triclinic SrTi11O20 (P-1)
functional: ML-r²SCAN
pressure coefficient of the band gap dE_g/dP: -20 meV/GPa

rhombohedral CsYO2 (R-3m)
functional: ML-r2SCAN+rVV10
pressure coefficient of the band gap dE_g/dP: -5 meV/GPa

monoclinic Sc2HfWO6 (P21/c)
functional: ML-r2SCAN+U
pressure coefficient of the band gap dE_g/dP: -1 meV/GPa

tetragonal Ba2AgBiO4 (P4/mmm)
functional: ML-r²SCAN
pressure coefficient of the band gap dE_g/dP: -19 meV/GPa

orthorhombic Cu2MgIn2S5 (C222)
functional: ML-r²SCAN
pressure coefficient of the band gap dE_g/dP: 49 meV/GPa

monoclinic platinum(II) sulfide (P21/c)
functional: ML-r2SCAN+rVV10
pressure coefficient of the band gap dE_g/dP: 11 meV/GPa

rhombohedral Ac2H7O2N3 (R-3m)
functional: ML-r2SCAN+rVV10
pressure coefficient of the band gap dE_g/dP: 85 meV/GPa

scheelite-type samarium arsenate
functional: ML-r²SCAN
remark: 4f levels left out
pressure coefficient of the band gap dE_g/dP: 40 meV/GPa

tetragonal Cs3CdF5 (I4/mcm)
functional: ML-r2SCAN+rVV10
pressure coefficient of the band gap dE_g/dP: 19 meV/GPa

BaZnOS (P63mc)
functional: ML-r²SCAN
pressure coefficient of the band gap dE_g/dP: 50 meV/GPa

TeP3Se2 (P21/c)
functional: ML-r2SCAN+rVV10
pressure coefficient of the band gap dE_g/dP: -194 meV/GPa

triclinic SrHf2B2O8 (P-1)
functional: ML-r²SCAN
pressure coefficient of the band gap dE_g/dP: 13 meV/GPa

Na3O2(AlO3) (Pbam)
functional: ML-r2SCAN+U
pressure coefficient of the band gap dE_g/dP: 39 meV/GPa

Cd4SSe3 (R3m)
functional: ML-r2SCAN+rVV10
pressure coefficient of the band gap dE_g/dP: 38 meV/GPa

Na3Sc4Ag3P6O24 (P-1)
functional: ML-r²SCAN
pressure coefficient of the band gap dE_g/dP: 18 meV/GPa

trigonal SrCoPtAu2O7 (P312)
functional: ML-r2SCAN+U
pressure coefficient of the band gap dE_g/dP: -2 meV/GPa

PtSeO4 (P21/c)
functional: ML-r²SCAN
pressure coefficient of the band gap dE_g/dP: 25 meV/GPa

orthorhombic MgSi12C2 (Imma)
functional: ML-r²SCAN
pressure coefficient of the band gap dE_g/dP: -12 meV/GPa

monoclinic BaMgB2Se5 (P21/c)
functional: ML-r²SCAN
pressure coefficient of the band gap dE_g/dP: -48 meV/GPa

NbYO4 (Pnna)
functional: ML-r²SCAN
pressure coefficient of the band gap dE_g/dP: 7 meV/GPa

tetragonal CaGaAlSe4 (P4/nbm)
functional: ML-r2SCAN+rVV10
pressure coefficient of the band gap dE_g/dP: -10 meV/GPa

rhombohedral ScNb3(PO4)6 (R3)
functional: ML-r²SCAN
pressure coefficient of the band gap dE_g/dP: 39 meV/GPa

triclinic C11H11NOSe2 (P-1)
functional: ML-r2SCAN+rVV10
pressure coefficient of the band gap dE_g/dP: -102 meV/GPa

tetragonal Dy2Be2CO7 (P-421m)
functional: ML-r²SCAN
remark: 4f levels left out
pressure coefficient of the band gap dE_g/dP: 17 meV/GPa